hexagonal YCuO$_2$ (10$\bar{1}$0)/cubic GaAs (100) heterointerface
functional: ML-r2SCAN+rVV10 with HSE06 band edges
hole barrier from the film into the substrate: -1.89 eV

orthorhombic NdRhO$_3$ (001)/pyroxene-type BiGaO$_3$ (001) heterointerface
functional: ML-r2SCAN+rVV10 with HSE06 band edges
remark: 4f levels left out
hole barrier from the film into the substrate: 0.46 eV

C2/m ZnV2O6(001) on R-3c Ga2O3(01-12), fit 2
functional: ML-r2SCAN+rVV10 with HSE06 band edges
hole barrier from the film into the substrate: 0.13 eV

cubic RbF (100)/rhombohedral YOF (0001) heterointerface
functional: ML-r2SCAN+rVV10 with HSE06 band edges
hole barrier from the film into the substrate: -1.25 eV

P63mc GaN(11-20) on Pn-3m SiC2N4(111)
functional: ML-r2SCAN+rVV10 with HSE06 band edges
hole barrier from the film into the substrate: 0.57 eV

rhombohedral NaInS$_2$ (10$\bar{1}$4)/tetragonal BaTiO$_3$ (110) heterointerface
functional: ML-r2SCAN+rVV10 with HSE06 band edges
hole barrier from the film into the substrate: 1.57 eV

orthorhombic AlInN$_2$ (100) [wurtzite (11-20)]/tetragonal Bi$_2$OS$_2$ (001) heterointerface
functional: ML-r2SCAN+rVV10 with HSE06 band edges
hole barrier from the film into the substrate: -0.74 eV

rhombohedral Sb$_2$TeSe$_2$ (0001)/trigonal Ge$_2$Sb$_2$Te$_5$ (0001) heterointerface
functional: ML-r2SCAN+rVV10 with HSE06 band edges
hole barrier from the film into the substrate: -0.36 eV

α-Li$_3$N (10$\bar{1}$0)/cubic BaO (100) heterointerface, coincidence cell 2
functional: ML-r2SCAN+rVV10 with HSE06 band edges
hole barrier from the film into the substrate: 1.35 eV

cubic YN (100)/cubic ZnSe (100) heterointerface, coincidence cell 2
functional: ML-r2SCAN+rVV10 with HSE06 band edges
hole barrier from the film into the substrate: 0.18 eV

tetragonal MgF$_2$ (110)/chalcopyrite AgAlTe$_2$ (101) heterointerface
functional: ML-r2SCAN+rVV10 with HSE06 band edges
hole barrier from the film into the substrate: -6.21 eV

X$_1$-La$_2$SiO$_5$ (010)/cubic Cs$_2$TeCl$_6$ (100) heterointerface
functional: ML-r2SCAN+rVV10 with HSE06 band edges
hole barrier from the film into the substrate: -0.42 eV

rhombohedral CuRhO$_2$ (10$\bar{1}$4)/cubic AlAs (110) heterointerface
functional: ML-r2SCAN+rVV10 with HSE06 band edges
hole barrier from the film into the substrate: -0.36 eV

cubic ZnGa$_2$O$_4$ (100)/cubic Ag$_2$O (100) heterointerface
functional: ML-r2SCAN+rVV10 with HSE06 band edges
hole barrier from the film into the substrate: -2.09 eV

zinc-blende AlSb (110)/monoclinic La$_2$Si$_2$O$_7$ (001) heterointerface
functional: ML-r2SCAN+rVV10 with HSE06 band edges
hole barrier from the film into the substrate: 3.71 eV

P-3m1 Hf2N2S(01-11) on P-3m1 Ba3MgNb2O9(11-20)
functional: ML-r2SCAN+rVV10 with HSE06 band edges
hole barrier from the film into the substrate: 2.89 eV

cubic Xe (100)/trigonal BaMg$_2$Bi$_2$ (10$\bar{1}$1) heterointerface
functional: ML-r2SCAN+rVV10 with HSE06 band edges
hole barrier from the film into the substrate: -4.99 eV

tetragonal FeGa$_3$ (001)/monoclinic HfSe$_3$ (001) heterointerface
functional: ML-r2SCAN+rVV10 with HSE06 band edges
hole barrier from the film into the substrate: 0.10 eV

orthorhombic LaScO$_3$ (100)/kesterite Cu$_2$ZnSnS$_4$ (100) heterointerface
functional: ML-r2SCAN+rVV10 with HSE06 band edges
hole barrier from the film into the substrate: -2.19 eV

zircon-type TaBO$_4$ (110)/cubic Ge (100) heterointerface, coincidence cell 4
functional: ML-r2SCAN+rVV10 with HSE06 band edges
hole barrier from the film into the substrate: -4.32 eV

tetragonal CdSnAs$_2$ (110)/cubic Si (110) heterointerface
functional: ML-r2SCAN+rVV10 with HSE06 band edges
hole barrier from the film into the substrate: -0.02 eV

rhombohedral ZnGeO$_3$ (0001)/orthorhombic Zn$_2$SnO$_4$ (100) [spinel (110)] heterointerface, coincidence cell 3
functional: ML-r2SCAN+rVV10 with HSE06 band edges
hole barrier from the film into the substrate: -0.74 eV

tetragonal AlGaAs$_2$ (001) [zincblende (100)]/trigonal CaI$_2$ (0001) heterointerface
functional: ML-r2SCAN+rVV10 with HSE06 band edges
hole barrier from the film into the substrate: 2.20 eV

Pnma BaCu2Se2(001) on I-4 Cu2ZnSnS4(100)
functional: ML-r2SCAN+rVV10 with HSE06 band edges
hole barrier from the film into the substrate: 0.21 eV